compound  space group  method  static permittivity
Ni3Mo2O8(SeO3)  C2/m  ML-r2SCAN, with HSE06's ε∞  8.4